Machine-learning estimates, not calculations

Formula & Method & Remark & Ideal work of separation [J/m2] \\
\hline
Rh(111) [Fm-3m] grown on Mn2Au(001) [I4/mmm] & surrogate r2SCAN+rVV10 & - & 4.4 \\
Li2S(110) [Fm-3m] grown on BeO(10-10) [P63mc] & surrogate r2SCAN+rVV10 & - & 0.5 \\
HgIn(01-12) [R-3m] grown on HoTl(100) [Pm-3m] & surrogate r2SCAN+rVV10 & - & 2.1 \\
Ir(100) [Fm-3m] grown on V2B3(010) [Cmcm] & surrogate r2SCAN+rVV10 & - & 6.1 \\
TiW(110) [Fd-3m] [bcc (110)] grown on Co(111) [Fm-3m] & surrogate r2SCAN+rVV10 & - & 5.3 \\
MoC(10-10) [P-6m2] grown on Pb3O4(100) [Pbam] & surrogate r2SCAN+rVV10 & this method failed a lab check: work of separation & 1.5 \\
Fm-3m ZrN(100) on P4/mcc TaTe4(100) & surrogate r2SCAN+rVV10 & - & 1.1 \\
Al(111) on C(110) (diamond structure) & surrogate r2SCAN+rVV10 & this method failed its lab check & 3.5 \\
P-42m AgIn5Se8(001) on Pm-3m PbTiO3(110) & surrogate r2SCAN+rVV10 & - & 0.6 \\
AlInP2(100) [P-4m2] [zincblende (110)] grown on VFeSb(110) [F-43m] & surrogate r2SCAN+rVV10 & - & 2.6 \\
PtSe2(0001) [P-3m1] grown on TiSb2(101) [I4/mcm] & surrogate r2SCAN+rVV10 & - & 0.7 \\
Pm-3m YZn(110) on Pbcn FeAl3Si2(110) & surrogate r2SCAN+rVV10 & - & 2.5 \\
Zr-ended orthorhombic perovskite-type SrZrO3(010)/Ca(111) interface & surrogate r2SCAN+rVV10 & this method failed a lab check: a work of adhesion's change between two substrates & 1.2 \\
YbIn(100) [Pm-3m] grown on WC(11-20) [P-6m2] & surrogate r2SCAN+rVV10 & - & 2.7 \\
Mg(0001) [P63/mmc] grown on YFeO3(110) [Pnma] & surrogate r2SCAN+rVV10 & this method failed a lab check: work of separation & 1.8 \\
Fm-3m Cu(110) on C2/m AlNbO4(110) & surrogate r2SCAN+rVV10 & this method failed a lab check: work of separation & 1.1 \\
NbO(100) [Pm-3m] grown on Rb2P3(111) [Fmmm] & surrogate r2SCAN+rVV10 & this method failed a lab check: work of separation & 1.1 \\
TiS2(0001) [P-3m1] grown on K2Te(110) [Fm-3m] & surrogate r2SCAN+rVV10 & - & 0.4 \\
SiO2(110) (rutile type)/La(111) interface & surrogate r2SCAN+rVV10 & this method failed a lab check: a work of adhesion's change between two substrates & 1.6 \\
I4/mcm Pt3Ge(101) on C2/c Ta2O5(100) & surrogate r2SCAN+rVV10 & this method failed a lab check: work of separation & 1 \\
KHoS2(10-14) [R-3m] grown on HgF2(110) [Fm-3m] & surrogate r2SCAN+rVV10 & - & 1.4 \\
AuSn4(010) [Ccce] grown on RuAl(100) [Pm-3m] & surrogate r2SCAN+rVV10 & - & 4.1 \\
FeCo(110) [Pm-3m] grown on GaGeTe(0001) [R-3m] & surrogate r2SCAN+rVV10 & this method failed a lab check: work of separation & 0.9 \\
CoSi(110) [P213] grown on AlSb(110) [F-43m] & surrogate r2SCAN+rVV10 & this method failed a lab check: work of separation & 1.6 \\